ML estimates:

ML-DFT (r2SCAN) run on Ag4CuGa2 (R-3m, no. 166) finished: hydrostatic bulk modulus = 98 GPa
ML-r²SCAN+rVV10 run on K2Na3In5Se10 (R32, no. 155) finished: hydrostatic bulk modulus = 32 GPa
ML-DFT (r2SCAN) run on Ba2TaAl2In4Ga (P4/mmm) finished: hydrostatic bulk modulus = 51 GPa
ML-DFT (r2SCAN) run on TiHfRuAl (F-43m, no. 216) finished: hydrostatic bulk modulus = 162 GPa
ML-DFT (r2SCAN) run on Mn12Be3Zn4Ni (I4mm) finished: hydrostatic bulk modulus = 93 GPa
ML-DFT (r2SCAN) run on MgTaPt2 (P4/mmm, no. 123) finished: hydrostatic bulk modulus = 182 GPa
ML-r²SCAN+rVV10 run on Na3VS4 (Pnma) finished: hydrostatic bulk modulus = 27 GPa
ML-r²SCAN+rVV10 run on Ba(N3)Cl (P21/m, no. 11) finished: hydrostatic bulk modulus = 37 GPa
ML-r²SCAN+U run on Li2Cu2NiPd2F16 (Pc, no. 7) finished: hydrostatic bulk modulus = 56 GPa
ML-DFT (r2SCAN) run on FeOSi (P-62m, no. 189) finished: hydrostatic bulk modulus = 120 GPa
ML-r²SCAN+rVV10 run on C17H17TiO4Zn (C2, no. 5) finished: hydrostatic bulk modulus = 12 GPa
ML-DFT (r2SCAN) run on AgPb2SiZn4 (Pmmm, no. 47) finished: hydrostatic bulk modulus = 59 GPa